A machine-learned model estimated all of the following values to approximate the stated functional; they are not calculations or measurements. Some random noise has been added.

The short answer is that the estimated r²SCAN dopant segregation energy (best interface site relative to the semiconductor interior, negative if the interface is preferred) for Cr at an interstitial site at an interface site in the MoAl<sub>5</sub>/Ge(111) stack (remark: an idealized interface) is -3.1 eV.
As for CuPd(110) on SiO<sub>2</sub>(111) (α-cristobalite structure) with N at 7.6 atoms per nm² trapped beneath the film (remark: not checked against measurements), the relaxed film-substrate work of separation with estimated r²SCAN comes out at about 0.60 J/m².
For reference, the estimated HSE Eb for neutral defects (energy released on pairing) for V_Hf–La_Si in hafnon (hafnium orthosilicate) is 4.2 eV.
With exchange and correlation described by estimated HSE, the pairing energy for neutral pair from neutral constituents (positive = bound) for Bi on O's site next to Mg on Ti's site in tetragonal SrTiO3 (I4/mcm) is 1.46 eV.
In the estimated HSE description of the N_{O}–Sc_{i} center in wurtzite BeO, the association energy (positive means attraction) for neutral defects is 7.6 eV.
The pairing energy for neutral defects (energy cost of separating the pair) obtained with estimated HSE for a pair made of a missing O atom and a substitutional C impurity at the Ti site (v_O–C_Ti) in anatase titanium(IV) oxide (I4_1/amd) is about 0.5 eV.
Within estimated HSE, the neutral-state binding energy for the nearest-neighbour pair of one Ga atom in place of a host W atom and the Ti adatom in WSe<sub>2</sub> monolayer comes to 3.30 eV.
Within estimated r²SCAN, the segregation energy per dopant atom for Y<sub>5</sub>Ge<sub>3</sub> (Mn5Si3 type) on Si(111) with a single N atom replacing Si at the interface (remark: an idealized interface) comes to -2.9 eV.
Estimated r²SCAN puts the relaxed separation work for Sb(0001) deposited over H at a coverage of 1.71 ML on NiSi(111) (MnP structure) (remark: not checked against measurements) at 0.17 J/m².
System: the complex formed by an Ag interstitial defect and an Ag interstitial defect in zinc blende Si$_{0.5}$Ge$_{0.5}$ (F$\bar{4}$3m, No. 216, an ordered alloy); functional: estimated HSE; E$_{b}$ (positive means attraction) for neutral pair from neutral constituents: 0.86 eV.
For the Nb_Ga-Au_i complex in zinc-blende gallium phosphide, estimated HSE gives the binding energy of the complex for neutral pair from neutral constituents (positive means attraction) as 1.7 eV.
We report the estimated r²SCAN film-substrate work of separation (including relaxation, with the impurity remaining on the surface where it is more stable) for the Ru(0001)/TaB(111) (CrB structure) interface with 11.5 atoms of N per square nanometre (remark: not checked against measurements) as 1.1 J/m².
